Learned estimates of DFT results for possibly hypothetical materials (not calculations):

According to ML-r2SCAN+rVV10, the Cu2CdGeTe4(001)/FeCo(110) interface, fit 2 (remark: this method failed a lab check) has a separation work of 1.85 J/m².